Machine-learning estimates, not calculations

Calculations on P63mc BeO(10-10) on P4/nmm BaHCl(001) with ML-estimated r2SCAN+rVV10 yield a work of separation of 0.8 J/m².